These calculated values have been blurred a little, so none is exact

Aluminum at the silicon position paired with vanadium at the silicon position in 4H-carborundum in P6_3mc was studied in approximate HSE06, where its double acceptor level (-/2-) above E_v equals 2.97 eV. The C_O-S_O pair in α-quartz SiO2 was studied in approximate HSE06 (remark: C_O–S_O(+3) may not be converged; the host may rearrange around C_O–S_O(+2)), where its transition level for +3/+2 relative to the VBM equals 0.04 eV.